Estimates, from a fitted model

# ML-estimated formation enthalpy [eV/atom]; ML-estimated bulk modulus B [GPa]
Nb3Bi3As2O15, -2.0, 74
Cr8C7, -0.15, 290
HfLa3, -0.06, 35
Cu2Rh7, 0.02, 230
CaBa3O4, -2.9, 80
indium(III) chloride, -1.4, 13
Au2FeGa, -0.10, 140
NaIO2H2, -1.1, 20
La3CoAlSe7, -1.7, 53
Sr6Zn3CBrN7, -0.9, 66
Ho0.2Lu1.8Ir2O7 [Fd-3m], -2.3, 210
AsNO2, -0.79, 19
Zn3Ga2(SiO4)3, -2.6, 170
LuBr2, -1.8, 22
Tl2SiAs6, -0.06, 36
YbLuBr6, -2.1, 17